Machine-learning estimates for known or invented materials (not simulated directly)

crystal & symmetry & system & method & remark & result \\
\hline
cubic FeRh(110)/chalcopyrite AgGaTe$_2$(101) interface & - & - & ML-r2SCAN+rVV10 & this method failed a lab check & work of interfacial separation 1.8 J/m2 \\
GaAs(110) covered by ScAu & - & - & ML-r²SCAN & - & interfacial energy 0.0 J/m2 \\
trigonal MgI$_2$(01$\bar{1}$1)/B3 AlSb(111)B & - & - & ML-r2SCAN+rVV10 with HSE06 band edges & - & valence band lineup (MgI$_2$ measured from AlSb) -2.0 eV \\
Sn$_{29.6}$Mg$_{3.5}$Ga$_{1.7}$O$_{65.2}$ glass & - & - & ML-r2SCAN+rVV10 & a learned potential made the glass & density 6.3 g/cm^3 \\
ZnTe(001) covered by ScIn$_3$ & - & - & ML-r2SCAN with HSE06 band edges & this method failed a lab check & electron injection barrier 0.8 eV \\
LaSbS$_3$ & P2$_1$/c, #14 & - & ML-r²SCAN & - & predicted E$_g$ 2.0 eV \\
CaTa$_3$ & R$\bar{3}$m, #166 & - & ML-r²SCAN & - & bulk elastic modulus 83 GPa \\
Pnnm InS(010) on Fm-3m RbH(110), fit 2 & - & - & ML-r2SCAN+rVV10 & this method failed a lab check & work of interfacial separation 0.8 J/m2 \\
Si$_{18.5}$B$_{9.8}$Ti$_{6.6}$O$_{65}$ glass & - & - & ML-r²SCAN & a learned potential made the glass & static relative permittivity ε$_r$ 5.0 \\
In$_x$Ga$_{1-x}$As (x = 0.5)/Al$_{0.3125}$Ga$_{0.6875}$As$_{0.0625}$P$_{0.9375}$ heterojunction on a (001) InP substrate & - & - & ML-HSE06+SOC & this method failed a lab check & conduction band lineup (Al$_{0.3125}$Ga$_{0.6875}$As$_{0.0625}$P$_{0.9375}$ measured from In$_{0.5}$Ga$_{0.5}$As) 0.4 eV \\
ordered Ca$_{0.25}$Ba$_{0.75}$Te & P$\bar{4}$3m, #215 & indium replacing tellurium & an ML model of the study of a defect (r2SCAN+rVV10, against HSE06's band edges) & further charges may be stable & ΔH$_f$ of the defect at E$_F$ = E$_{VBM}$ + E$_g$/2 in its most favorable growth limit 2.4 eV \\
AcLaMg2F10 & C2/c & - & ML-HSE06 & - & high-frequency dielectric constant 2.3 \\
YNb2Ni9 & R-3m & - & ML-r²SCAN & - & predicted E$_g$ 0.0 eV \\
AlAs(001) covered by Mo$_8$P$_5$ & - & - & ML-r2SCAN with HSE06 band edges & this method failed a lab check & electron injection barrier 0.9 eV \\
film of a-Zr$_{0.7}$Hf$_{0.3}$O$_{1.22}$N$_{0.52}$ on 1L WSe$_2$ & - & - & ML-r2SCAN with hybrid band edges & a learned potential made the glass; this method failed a lab check & conduction band lineup (Zr$_{0.7}$Hf$_{0.3}$O$_{1.22}$N$_{0.52}$ measured from WSe$_2$) 0.9 eV \\
BaMn3O4 & Pm-3n & (211) surface & an ML model of the study of adsorption in HSE06+D4 (starting from r2SCAN's structures) & - & E$_{ads}$(N) from HSE06+D4 0.5 eV \\